Within ML-r2SCAN, PaCs₂F₇ (C2/c, #15) is found to have an electronic contribution to the dielectric constant of 2.5.